A fitted model's guesses for known or invented materials

According to ML-r2SCAN meta-GGA, Mg21Sc7Ni8Sn9Sb3 [Cc] has a ρ0λ product of 48.3 ×10⁻¹⁶ Ω m².